Machine-learning estimates, not calculations

| crystal | functional | remark | work of separation [J/m²] |
|---|---|---|---|
| P6/mmm ThIr5(10-10) on Fd-3m Ge(110) | estimated r2SCAN+rVV10 | this method failed a lab check: work of separation | 3.53 |
| Pm-3m Fe4N(100) on P-3m1 Ta2C(0001) | estimated r2SCAN+rVV10 | - | 5.44 |